Properties predicted by machine learning

At the ML-DFT-HSE06 level, substitutional K on the Ba site in Ba2MgWO6 (Fm-3m) (remark: further charges may be stable) shows an E(+/0) - E_VBM of 0.35 eV.

According to ML-DFT-r2SCAN, Ta2NiGe3 (P6_3/mmc) has an unscreened plasma frequency of 2.91 eV.

At the ML-r²SCAN+rVV10 level, Ba2PbO4 (111) (Pbam) shows an ionization potential of 4.22 eV.

According to ML-r²SCAN+rVV10 with HSE06 band edges, cubic TiIr3(111) on top of tetragonal ZnF2(101) (remark: this method failed a lab check) has an n-type Schottky barrier height of 2.00 eV.

According to an ML model of the study of adsorption in HSE06+D4 (starting from r²SCAN's structures), the (131) surface of PrEr2B8PtW2 (Cmmm) has an adsorption energy E_ads of NH3 calculated using HSE06 with the D4 dispersion correction of -1.51 eV.

According to ML-r²SCAN with HSE06's shift, amorphous Ti84La16 oxide (remark: a learned potential made the glass; this method failed a lab check) has a predicted Tauc optical gap of 4.12 eV.

At the ML-DFT-r2SCAN level, TiW2Be (Fm-3m) shows a formation energy from the elements of 0.20 eV/atom.

At the ML-DFT-r2SCAN level, Li10H15Ir2Pt3 (Immm) shows a formation energy from the elements of -0.47 eV/atom.

According to ML-DFT-HSE06, C8H6CrO4 (P-1) has a predicted electronic band gap of 4.07 eV.

At the ML-r²SCAN+rVV10 level, non-crystalline 40ZrO2–25TiO2–20SiO2–15HfO2 (mol%) (remark: a learned potential made the glass) shows a formation energy relative to the pure elements of -3.43 eV/atom.

According to ML-DFT-r2SCAN, Ca3Sc6Al10Si4 (Amm2) has a G-modulus of 58 GPa.

According to ML-r²SCAN+rVV10, C16H13ClINO (P-1) has an average electron effective mass of 6.5 m_0.

At the ML-HSE06 on a learned potential's paths level, O migration by the vacancy mechanism in Cr6NiP7SeO28 (P21) (charge: -2, path: the easiest) shows an activation energy for migration of 1.11 eV.

According to ML-DFT-r2SCAN, SrAuSi (11-20) (P-6m2) has an electron work function of 3.49 eV.

At the ML-RPBE level, ZnTa2Te6 (10-10) (P321) shows an Ead of H using RPBE of 0.22 eV.

At the ML-r²SCAN+rVV10 level, AgRhSe2 (P6_3/mmc) shows an isotopically pure average lattice thermal conductivity at 300 K (r2SCAN, BTE) of 8.3 W/(m K).

According to ML-DFT-r2SCAN, CrMo15 (Pm-3m) has a G-modulus of 126 GPa.

According to ML-DFT-r2SCAN, amorphous SiO2/HfO2 with a mixed-oxide dipole layer (50% B, 50% Tm) (remark: a learned potential made the glass; this method failed a lab check; the HfO2 is largely crystalline) has a ΔVth of -0.191 V.

At the ML-r²SCAN+rVV10 with HSE06 band edges level, MgF2(101) with a CuZn(110) overlayer shows an n-type Schottky barrier height of 3.25 eV.

According to ML-DFT-r2SCAN, Rb3Be2PaO6 (P-3m1) has a predicted electronic band gap of 3.23 eV.

According to ML-r²SCAN+rVV10, non-crystalline 53.3SnO2-18.3In2O3-28.4ZnO (mol%) (remark: a learned potential made the glass) has a formation energy relative to the pure elements of -1.73 eV/atom.

At the ML-DFT-r2SCAN level, Li2GeO3 (010) (Cc) (from the bulk band edges) shows an ionization potential of 6.89 eV.

According to ML-HSE06+SOC, a GaSb/In0.0625Al0.4375Ga0.5As0.5Sb0.5 heterostructure, strained to InP (001) (remark: this method failed a lab check) has a conduction band step from GaSb to In0.0625Al0.4375Ga0.5As0.5Sb0.5 of -0.02 eV.

According to ML-r²SCAN+rVV10, non-crystalline In18Se61S21 (remark: a learned potential made the glass) has a density of 4.41 g/cm³.

At the ML-DFT-r2SCAN level, Al10ReHg2As2O25 (P-1) shows an electronic contribution to the dielectric constant from r2SCAN of 4.08.

According to ML-DFT-r2SCAN, the (110) surface of CoZnInGa (P42nm) has a surface energy of 1.12 J/m2.

According to ML-r²SCAN with HSE06 band edges, substitutional Ta on the Hf site in Ca2Al2Hf2O9 (Pbcn) (at the allowed chemical potentials that minimize its formation energy) (remark: further charges may be stable) has a defect formation energy at mid-gap of -0.11 eV.

According to ML-r²SCAN+rVV10, Ba2In2Se5 (C2/c) (for T = 300 K) has an isotopically pure lattice thermal conductivity of 0.71 W/(m K).

At the ML-r²SCAN with HSE06 band edges level, ZnO(10-10) covered by Yb3Si5 (remark: this method failed a lab check) shows an n-type Schottky barrier height of -0.33 eV.

At the ML-DFT-r2SCAN level, V3Ge on BeTe(110) shows an interfacial energy γ of 1.25 J/m2.

At the ML-r²SCAN+rVV10 level, Ba3Ta2S8 (P2/m) shows an isotopically pure average lattice thermal conductivity at 300 K (r2SCAN, BTE) of 0.97 W/(m K).

At the ML-r²SCAN+rVV10 level, the (11-20) surface of GdAl3C3 (R3m) shows a surface energy of 2.25 J/m2.